Neither calculated nor measured, every value below is a machine-learned model's estimate of what the named method would find. Some random noise has been added.

For the separation energy per unit area (after relaxation, impurity kept on the side that minimizes the energy) of the Ca(111)/Al-ended 211 MAX-type V2AlC(0001) interface with F at an areal density of 9.6 nm^-2 (remark: this method has passed no lab check, and failed one on pairs that react), ML-predicted r2SCAN+rVV10 yields 1.6 J/m².
Next is a complex of the C_i defect and substitutional Br at nearest-neighbour separation in silicon, where ML-predicted HSE06 puts the neutral-pair binding energy at about 1.7 eV.
In the case of Sn(100) on AlF3(11-20) (rhombohedral trifluoride structure) with 0.75 ML of H between them (remark: not checked against measurements), the relaxed separation work from ML-predicted r2SCAN is 0.2 J/m².
With the ML-predicted r2SCAN functional, the work of separation after relaxation for the Ru(0001)/B-ended ScB2(11-21) (aluminium diboride structure) junction incorporating 2.4 atoms of B per square nanometre (remark: not checked against measurements) works out to 4.6 J/m².
